Estimates for ideal, clean interfaces

According to surrogate r2SCAN+rVV10, P6₃/mmc titanium(101̄0) deposited on I4/mmm NbPd₃(112) has a work of separation of 4.6 J/m².
According to surrogate r2SCAN+rVV10, P4/nmm zirconium silicon sulfide (001) deposited on P3̄m1 GST(0001) (remark: this method failed a lab check: work of separation) has a work of separation of 0.3 J/m².
According to surrogate r2SCAN+rVV10, P3̄m1 BaMg₂Sb₂(0001) deposited on P6₃/mmc SrIn₂P₂(0001) has a work of separation of 1 J/m².
At the surrogate r2SCAN+rVV10 level, Pm3̄m LaZn(100) deposited on Fm3̄m hafnium oxide (111) (remark: this method failed a lab check: work of separation) shows a work of separation of 1.4 J/m².
According to surrogate r2SCAN+rVV10, P6₃/mmc zinc(0001) deposited on P6₃/mmc osmium(101̄0) has a work of separation of 3.8 J/m².
At the surrogate r2SCAN+rVV10 level, Fm-3m Au(110) on I4/m Ba2CaWO6(110) (remark: this method failed a lab check: work of separation) shows a work of separation of 1.1 J/m².
According to surrogate r2SCAN+rVV10, P6/mmm scandium diboride (112̄0) deposited on Fddd scandium(III) sulfide (001) (remark: this method failed a lab check: work of separation) has a work of separation of 1.8 J/m².
According to surrogate r2SCAN+rVV10, Pmmn RuB2(001) on Fm-3m NbC(100) has a work of separation of 2.5 J/m².